# Learned estimates of DFT results

[ML-r2SCAN meta-GGA] ZnSrSbO6 [P-31c]: phonon free energy at 1000 K = -254 meV/atom
[ML-r²SCAN+rVV10] Se6P3N [R-3]: phonon free energy at 1000 K = -362 meV/atom
[ML-r2SCAN meta-GGA] Ca10Si9Os10Au2 [Cmmm, No. 65]: phonon free energy at 1000 K = -366 meV/atom
[ML-r2SCAN meta-GGA] vanadium titanium boride (V2TiB2) [Cmmm, No. 65]: phonon free energy at 1000 K = -163 meV/atom